Estimates, from a fitted model

ML-estimated band gap E_g [electronvolts]
NiPb2(CSb)6: 0.81
NaHgN: 0.72
cubic GaP0.94Sb0.06 (F-43m): 2.08
Ba2As1.8Al0.2Se5: 1.53
cesium indium sulfide Cs3InS3: 3.33
holmium aluminum palladium selenide HoAlPd3Se9: 1.06
BaYGe4Br0.35N6.65: 3.41
Er2Si1.6Bi0.4O7: 4.56
Li2In2SnSe6: 2.06
cesium rubidium telluride Cs1.92Rb0.08Te: 3.38
Cd0.78Ca0.22S: 2.71
zinc mercury selenide Zn0.89Hg0.11Se: 1.92
O3C: 5.39
orthorhombic cerium samarium oxide CeSmO3 (Pnma): 2.66
Cs2AgCl2I: 3.74
Sn0.19Ge0.81O2: 4.29
Na2Zn3Si3RuO12: 3.01
NdLiW2O8: 4.24
Na0.8Rb0.2SbTe2: 0.62
potassium gallium platinum selenide KGaPt2Se6: 1.43
strontium palladium oxide Sr0.06Pd0.94O2: 0.78
MgSe0.9S0.1: 4.32
Li0.16Hf1.1Zn0.84Ga0.9N3: 2.90
PbSb2O4: 3.03
barium trititanate: 3.24
Pt0.9Pd0.1CdGeSe4: 1.34
orthorhombic KSi2F9 (Pnma): 11.23
AgHgAs0.8Sb0.2S3: 1.94
calcium barium tin phosphide Ca0.05Ba1.95SnP2: 0.83
AlCuSnS4: 1.46
cerium vanadium iridium oxide CeV2IrO8: 1.46
Tb4AlSbS9: 2.22